ML-r2SCAN+rVV10 gives the VTe2 bilayer (remark: this method failed a lab check) an ideal work of separation of 0.361 J/m².

ML-r2SCAN, quasi-harmonic to first order predicts that Ti2In3 (P4/mmm) has a mean linear thermal expansion coefficient at room temperature from r2SCAN of 12.7 ppm/°C.

ML-r2SCAN+rVV10 with HSE06 band edges gives CuS(0001)/Cu3TaSe4(110) (remark: this method failed a lab check) a barrier height Φ_Bn of 1.08 eV.

ML-DFT-r2SCAN predicts that an amorphous SiO2–HfO2 dielectric stack incorporating a layer of Tc–Mg–O with cation fractions of 75% Tc and 25% Mg (remark: a learned potential made the glass; this method failed a lab check; the HfO2 is largely crystalline) has a ΔV_T of -0.256 V.

ML-DFT-r2SCAN gives the (010) surface of Zr(PO4)F (C2/m) a surface energy γ of 0.67 J/m².

ML-r2SCAN+rVV10 with HSE06 band edges gives δ-NbN(100)/Al5C3N(0001) (remark: this method failed a lab check) a barrier height Φ_Bn of 0.47 eV.

ML-DFT-r2SCAN gives monoclinic BeAl4SbAs3Se (Cm) a rigidity modulus of 42.4 GPa.

ML-r2SCAN+rVV10 gives orthorhombic strontium aluminum phosphide (Sr3Al2P4) (Pnnm) a rigidity modulus of 34.8 GPa.

ML-r2SCAN+rVV10 gives the (001) surface of Tl2TcI2Cl4 (C2/m) an E_vac − E_VBM of 6.25 eV.

an ML model of a learned potential gives glassy aluminum lanthanum tantalum silicon oxide (La/(Al+La+Ta+Si) = 0.19, Ta/(Al+La+Ta+Si) = 0.18, Si/(Al+La+Ta+Si) = 0.04) a density (d) of 4.87 g/cc.

ML-HSE06 with spin–orbit coupling predicts that AlAs0.1875Sb0.8125/In0.25Al0.75As0.25Sb0.75 on CdS0.125Se0.875(001) (remark: this method failed a lab check) has a conduction-band edge of In0.25Al0.75As0.25Sb0.75 above that of AlAs0.1875Sb0.8125 of 0.06 eV.

ML-DFT-r2SCAN gives glassy SiCaBON (23.5 at.% Si, 11.5 at.% Ca, 3.5 at.% B, 57.2 at.% O and 4.3 at.% N) (remark: a learned potential made the glass) a static dielectric constant of 7.00.

ML-r2SCAN+rVV10 with HSE06 band edges predicts that MoP(10-11)/NaCl(100) (remark: this method failed a lab check) has a barrier height Φ_Bn of 2.08 eV.

ML-DFT-r2SCAN gives tetragonal Sr2Al2TaNbO10 (I-4m2) (at 300 K) an isotopically pure κ_ph of 4.5 W/(m K).

ML-r2SCAN+rVV10 gives the (021) surface of CsAlTe5 (Cmcm) a surface energy γ of 0.22 J/m².

ML-r2SCAN with HSE06 band edges predicts that a chlorine substitutional on oxygen in monoclinic neodymium yttrium scandium oxide (NdYSc2O6) (Cm) (in the growth that favours it most) (remark: further charges may be stable) has a midgap formation energy of 0.54 eV.

ML-r2SCAN+rVV10 gives an isolated Cr solute atom in hexagonal C (P63/mmc) a solution enthalpy referenced to the pure solute element of 5.00 eV.

an ML model of a dielectric-dependent hybrid with spin–orbit coupling gives the β-Al0.25In0.5Ga1.25O3/β-Al1.25In0.25Ga0.5O3 interface, coherently strained to (001)-oriented β-Al0.75Ga1.25O3 (remark: this method failed a lab check) a conduction-band edge of β-Al1.25In0.25Ga0.5O3 above that of β-Al0.25In0.5Ga1.25O3 of 0.93 eV.

ML-DFT-r2SCAN predicts that orthorhombic BaAlSi4O3N5 (Cmc21) (at 300 K) has an isotopically pure κ_ph of 3.7 W/(m K).

ML-DFT-r2SCAN gives a Be3Sc/a-ZrO2 stack (remark: a learned potential made the glass) an unrelaxed work of separation of 3.89 J/m².

ML-r2SCAN+rVV10 predicts that amorphous Ir57Bi29Al14 oxynitride with 37% N (remark: a learned potential made the glass) has a mass per unit volume of 8.98 g/cc.

ML-DFT-HSE06 predicts that glassy silicon aluminum lanthanum oxide (Al/(Si+Al+La) = 0.34, La/(Si+Al+La) = 0.19) (remark: a learned potential made the glass) has an estimated band gap (tail states included) of 5.63 eV.

ML-DFT-r2SCAN predicts that amorphous SiO2/HfO2 with an oxide layer of 50% Ga and 50% Yb (remark: a learned potential made the glass; this method failed a lab check; the HfO2 is largely crystalline) has a ΔV_T of -0.069 V.

ML-DFT-r2SCAN predicts that monoclinic zirconium niobium aluminum carbide (ZrNb3Al2C2) (Cm) has a bulk modulus B of 172 GPa.